Estimates from a network trained on simulations for possibly hypothetical materials:

[ML-r2SCAN+rVV10 with HSE06 band edges] orthorhombic zirconium monosilicide (010)/orthorhombic K2PtS2(011) (remark: this method failed a lab check): hole barrier = 1.5 eV
[ML-r2SCAN+rVV10 with HSE06 band edges] P-62m Pd2Si(10-10) on P63mc ZnO(0001)B, fit 2 (remark: this method failed a lab check): hole barrier = 2.4 eV
[ML-r2SCAN+rVV10 with HSE06 band edges] trigonal zirconium ditelluride (0001)/cubic magnesium oxide (100) (remark: this method failed a lab check): hole barrier = 1.6 eV
[ML-r2SCAN+rVV10 with HSE06 band edges] cubic tantalum carbide (100)/cubic boron nitride (100) (remark: this method failed a lab check): hole barrier = 2.4 eV
[ML-r2SCAN+rVV10 with HSE06 band edges] monoclinic tantalum triselenide (001)/trigonal titanium disulfide (0001) (remark: this method failed a lab check): hole barrier = 0.2 eV
[ML-r2SCAN+rVV10 with HSE06 band edges] Im-3m Ta(110) on R-3m Ba3As2O8(0001) (remark: this method failed a lab check): hole barrier = 5.2 eV
[ML-r2SCAN+rVV10 with HSE06 band edges] Cmcm YSi(010) on Cmc21 Zn2PN3(100) (remark: this method failed a lab check): hole barrier = 2.4 eV
[ML-r2SCAN+rVV10 with HSE06 band edges] cubic silver(110)/tetragonal AlGaAs2(112) [zincblende (110)] (remark: this method failed a lab check): hole barrier = 0.7 eV
[ML-r2SCAN+rVV10 with HSE06 band edges] P-3m1 ZrTe2(0001) on I4/mmm GeF4(001) (remark: this method failed a lab check): hole barrier = 6.1 eV
[ML-r2SCAN+rVV10 with HSE06 band edges] hexagonal ZrNi3(10-10)/orthorhombic NdRhO3(100) (remark: this method failed a lab check; 4f levels left out): hole barrier = 1.4 eV
[ML-r2SCAN+rVV10 with HSE06 band edges] P6/mmm SrPd5(10-10) on Pnma Ba3GeO(010) (remark: this method failed a lab check): hole barrier = -0.2 eV
[ML-r2SCAN+rVV10 with HSE06 band edges] orthorhombic Pd7Se4(010)/tetragonal copper zinc germanium sulfide (001) (remark: this method failed a lab check): hole barrier = 0.9 eV
[ML-r2SCAN+rVV10 with HSE06 band edges] cubic LuMg(110)/indium monoselenide (0001) [P-6m2] (remark: this method failed a lab check): hole barrier = 0.4 eV
[ML-r2SCAN+rVV10 with HSE06 band edges] tantalum nitride (10-10) [P-62m]/tetragonal Cu2CdSnTe4(101) (remark: this method failed a lab check): hole barrier = 0.3 eV
[ML-r2SCAN+rVV10 with HSE06 band edges] tetragonal dimolybdenum nitride (001)/tetragonal hafnium oxide (001) (remark: this method failed a lab check): hole barrier = 4.5 eV
[ML-r2SCAN+rVV10 with HSE06 band edges] I41/amd YSi2(001) on Pnnm FeAs2(010) (remark: this method failed a lab check): hole barrier = 1.0 eV
[ML-r2SCAN+rVV10 with HSE06 band edges] hexagonal LaZn5(10-10)/tetragonal barium titanate (100) (remark: this method failed a lab check): hole barrier = 3.2 eV
[ML-r2SCAN+rVV10 with HSE06 band edges] Pm-3m TiTc(100) on Fm-3m K2Te(111) (remark: this method failed a lab check): hole barrier = 2.8 eV
[ML-r2SCAN+rVV10 with HSE06 band edges] Fm-3m Co(100) on I-42d AgInS2(110) (remark: this method failed a lab check): hole barrier = 1.4 eV
[ML-r2SCAN+rVV10 with HSE06 band edges] hexagonal tungsten mononitride (10-10)/cubic strontium oxide (100), fit 2 (remark: this method failed a lab check): hole barrier = 1.7 eV
[ML-r2SCAN+rVV10 with HSE06 band edges] cubic LaPd3(100)/tetragonal Cu2ZnSiTe4(001) (remark: this method failed a lab check): hole barrier = 0.4 eV
[ML-r2SCAN+rVV10 with HSE06 band edges] cubic vanadium nitride (100)/tetragonal zinc antimonate (100), fit 2 (remark: this method failed a lab check): hole barrier = 3.2 eV
[ML-r2SCAN+rVV10 with HSE06 band edges] cubic TiIr3(100)/cubic lithium bromide (100) (remark: this method failed a lab check): hole barrier = 3.5 eV
[ML-r2SCAN+rVV10 with HSE06 band edges] hexagonal osmium(10-11)/tetragonal germanium dioxide (110), fit 4 (remark: this method failed a lab check): hole barrier = 3.1 eV
[ML-r2SCAN+rVV10 with HSE06 band edges] tetragonal ruthenium dioxide (100)/monoclinic barium orthotitanate (001) (remark: this method failed a lab check): hole barrier = 1.7 eV
[ML-r2SCAN+rVV10 with HSE06 band edges] hexagonal Ti2AlN(0001)/trigonal praseodymium oxysulfide (0001) (remark: this method failed a lab check; 4f levels left out): hole barrier = 3.4 eV
[ML-r2SCAN+rVV10 with HSE06 band edges] tetragonal dizirconium silicide (211)/rhombohedral potassium lutetium sulfide (0001) (remark: this method failed a lab check): hole barrier = 0.2 eV
[ML-r2SCAN+rVV10 with HSE06 band edges] cubic LaNi2(111)/cubic silver chloride (100) (remark: this method failed a lab check): hole barrier = 2.1 eV
[ML-r2SCAN+rVV10 with HSE06 band edges] cubic NdMg2(111)/monoclinic strontium metasilicate (10-1) (remark: this method failed a lab check; 4f levels left out): hole barrier = 5.5 eV
[ML-r2SCAN+rVV10 with HSE06 band edges] orthorhombic Ag3Sn(100)/silicon carbide (110) [F-43m] (remark: this method failed a lab check): hole barrier = 1.6 eV
[ML-r2SCAN+rVV10 with HSE06 band edges] monoclinic tantalum diarsenide (20-1)/monoclinic arsenic triselenide (010), fit 2 (remark: this method failed a lab check): hole barrier = 0.8 eV
[ML-r2SCAN+rVV10 with HSE06 band edges] P-6m2 WN(10-10) on P63mc GaN(10-10) (remark: this method failed a lab check): hole barrier = 2.2 eV